PdTa gate electrode on amorphous Al2O3, interfacial oxygen 2 nm⁻² | ML-r²SCAN (remark: a learned potential made the glass; this method failed a lab check) | WF_eff: 4.3 eV
amorphous Fe53In47 oxide | ML-r2SCAN+rVV10 (remark: a learned potential made the glass) | Young's modulus of elasticity: 106 GPa
Pnma BaCl2(001) on P2/c YTaO4(110), fit 2 | ML-r2SCAN+rVV10 with HSE06 band edges | hole barrier from BaCl2 into YTaO4: 0.0 eV
Ce(111)/Ta-terminated tungsten carbide-structured TaN(10−12) stack | ML-r2SCAN+rVV10 (remark: this method failed a lab check) | interfacial cleavage energy: 3.4 J m-2
orthorhombic CdBe2Te3(312) surface in Imm2 | ML-r²SCAN | surface energy γ: 0.3 J m-2
Hf2ZrO5S in P21/c, (100) surface | an ML model of the study of adsorption in HSE06 (starting from r2SCAN's structures) | N adsorption energy (HSE06): 2.3 eV
glassy GaSiOx (Ga:Si = 77:23) | ML-r²SCAN (remark: a learned potential made the glass) | dielectric constant κ (static): 9
In0.1875Ga0.8125As0.5625P0.4375/In0.9375Al0.0625As0.5P0.5 heterojunction, (001) orientation, at the in-plane lattice constant of GaAs | ML-HSE06 with spin–orbit coupling (remark: this method failed a lab check) | hole barrier from In0.1875Ga0.8125As0.5625P0.4375 into In0.9375Al0.0625As0.5P0.5: -0.2 eV